Machine-learning estimates, not calculations

| formula | functional | remark | result |
|---|---|---|---|
| β-TeO$_{3}$(01-12)/α-Cr$_{2}$O$_{3}$(01-12) stack | estimated r²SCAN+rVV10 | - | work per unit area to separate the interface into two free surfaces 2.12 J m-2 |
| film of K(110) on Sr-terminated orthorhombic perovskite-type SrSnO$_{3}$(010) | estimated r²SCAN+rVV10 | this method failed a lab check: a work of adhesion's change between two substrates | reversible work per unit area to separate the interface into two free surfaces 0.54 J m-2 |
| tetragonal Ta$_{2}$Ni(110)/fcc Ni(111) stack | estimated r²SCAN+rVV10 | - | work per unit area to separate the interface into two free surfaces 5.36 J m-2 |
| film of Cu(111) on Mg-terminated cubic perovskite-type KMgF$_{3}$(001) | estimated r²SCAN+rVV10 | this method failed a lab check: a work of adhesion's change between two substrates | reversible work per unit area to separate the interface into two free surfaces 0.47 J m-2 |
| B2 PrMg(110)/α-Pt$_{2}$Si(101) stack | estimated r²SCAN+rVV10 | - | work per unit area to separate the interface into two free surfaces 3.08 J m-2 |
| rutile RuO$_{2}$(101)/cubic RuAl(110) stack | estimated r²SCAN+rVV10 | - | work per unit area to separate the interface into two free surfaces 3.14 J m-2 |
| C15 MgCu$_{2}$(111)/rhombohedral RhF$_{3}$(0001) stack | estimated r²SCAN+rVV10 | this method failed a lab check: work of separation | work per unit area to separate the interface into two free surfaces 4.71 J m-2 |
| rock-salt HoS(100)/fcc Al(100) stack | estimated r²SCAN+rVV10 | - | work per unit area to separate the interface into two free surfaces 1.47 J m-2 |
| film of Ce(001) on scheelite-type CaWO$_{4}$(001) | estimated r²SCAN+rVV10 | this method failed a lab check: a work of adhesion's change between two substrates | reversible work per unit area to separate the interface into two free surfaces 1.43 J m-2 |
| cubic ZrRh$_{3}$(110)/monoclinic XeF$_{4}$(10-2) stack | estimated r²SCAN+rVV10 | this method failed a lab check: work of separation | work per unit area to separate the interface into two free surfaces 6.74 J m-2 |
| Pm-3m RuAl(111) on Ibam Ba2ZnBi2(110) | estimated r²SCAN+rVV10 | this method failed a lab check: work of separation | work per unit area to separate the interface into two free surfaces 2.16 J m-2 |
| tetragonal Cu$_{2}$CdGeSe$_{4}$(103)/loellingite FeAs$_{2}$(010) stack | estimated r²SCAN+rVV10 | - | work per unit area to separate the interface into two free surfaces 0.71 J m-2 |